| formula | space group | method | average linear CTE at room temperature (r2SCAN) [ppm/°C] |
|---|---|---|---|
| Nb6V6C3N7 | No. 2 | ML-r²SCAN, quasi-harmonic to first order | 6.5 |
| NiFeSi2 | No. 4 | ML-r²SCAN, quasi-harmonic to first order | 9.7 |